Machine-learning estimates, not calculations

Task: estimate the ML-HSE06 result for interstitial nickel beside a barium atom occupying an aluminum site in α-Al2O3 (remark: shallow levels aren't counted).
Answer: +3/+2 charge-state transition energy above the VBM 0.37 eV